crystal & space group & functional & electron effective mass along c [m_e] \\
\hline
KLi$_{2}$Bi$_{3}$Se$_{6}$ & No. 12 & ML-r2SCAN & 0.8 \\
Na$_{2}$YReN$_{4}$ & No. 31 & ML-r2SCAN & 1.9 \\